ML estimates for real and hypothetical materials (not first-principles results):

Formula	Theory	Remark	Static dielectric constant
Hf0.7Ba0.22Al0.08O1.02N0.48 glass	ML-r²SCAN	a learned potential made the glass	18.1
amorphous In53Zn42Zr5 oxide	ML-r²SCAN	a learned potential made the glass	15.5
66.7Al2O3·19.8SiO2·8.1B2O3·5.4Li2O glass	ML-r²SCAN	a learned potential made the glass	7.45
La39C35O10H16 glass (1.880 g/cc)	ML-r²SCAN	a learned potential made the glass	18.3